Within ML-r²SCAN, Y$_{4}$CoAg in F-43m, No. 216 is found to have an elastic constant (C11) of 85 GPa.

V3C2Sb in P63/mmc was studied in ML-r²SCAN, where its elastic constant (C11) equals 287 GPa.

Y3Al4NiSbPt6 in Amm2 was studied in ML-r²SCAN, where its elastic constant (C11) equals 200 GPa.

Within ML-r²SCAN+rVV10, C$_{22}$H$_{24}$N$_{2}$O$_{6}$S in P1, No. 1 is found to have an elastic constant (C11) of 20 GPa.

Pb3O2 in R-3m was studied in ML-r²SCAN, where its elastic constant (C11) equals 68 GPa.

Within ML-r²SCAN, Zr$_{3}$Ni$_{2}$PdZn$_{2}$As in Amm2, No. 38 is found to have an elastic constant (C11) of 207 GPa.

HgY$_{4}$P$_{4}$S in R3m, No. 160 was studied in ML-r²SCAN+rVV10 and r²SCAN, where its elastic constant (C11) equals 147 GPa.

Within ML-r²SCAN, PdNi2As2 in R-3m is found to have an elastic constant (C11) of 218 GPa.

Within ML-r²SCAN+U, Cs$_{3}$LiNiMoF$_{9}$ in P-1, No. 2 is found to have an elastic constant (C11) of 60 GPa.

Sc5Ga3Ni2Pt6 in I4/mmm was studied in ML-r²SCAN, where its elastic constant (C11) equals 206 GPa.

Within ML-r²SCAN+rVV10, Eu$_{4}$GeP$_{2}$ in Cmcm, No. 63 is found to have an elastic constant (C11) of 83 GPa.

Sr18Co12O35 in P1 was studied in ML-r²SCAN+U+rVV10, where its elastic constant (C11) equals 182 GPa.